Surrogate-model predictions for real and hypothetical materials

Formula	Space group	Functional	Hyperbolic spectral bandwidth Δ(ħω) [eV]
La2Ta9InCuW3	Cmm2, No. 35	ML-r²SCAN	0.000
SrAgAl	P21/c, No. 14	ML-r²SCAN	0.000
Sc2In3Au	P-3m1, No. 164	ML-r²SCAN	0.000
Pt2Fe3Ga	P4/mmm, No. 123	ML-r²SCAN	0.000